Approximate values from a learned model for real and hypothetical materials.

When the zirconium carbide (100)/monolayer zirconium triselenide junction is calculated with ML-r²SCAN+rVV10, the unrelaxed work of separation is 1.0 J/m².

When HfSnS2O [Pnnm, #58] is calculated with ML-r²SCAN+rVV10, the mean electron mass is 0.5 m_e.

When V6Cr5Ni [R-3m, #166] is calculated with ML-DFT (r2SCAN), the plasma frequency is 3.7 eV.

When a Zr2W4B2C5(0001) slab [P-6m2, #187] is calculated with ML-DFT (r2SCAN), the surface energy is 3.3 J/m2.

When Cs2HfBr5Cl [I4mm, #107] is calculated with ML-r²SCAN+rVV10, the estimated band gap is 3.5 eV.

When the scheelite-type CaZnF4(001)/cubic indium arsenide (100) interface is calculated with ML-r²SCAN+rVV10 (remark: this method failed a lab check), the work of separation is 0.6 J/m².

We ran ML-hybrid DFT (HSE06) on a BaSrTiO4(001) slab [I4mm, #107] (from the bulk band edges) and found that its ionization energy is 4.2 eV.

When zircon-type hafnium silicate (100) with a NaCl-type thulium nitride (100) overlayer is calculated with ML-r²SCAN+rVV10 with HSE06 band edges (remark: 4f levels left out), the valence offset (film less substrate) is 4.1 eV.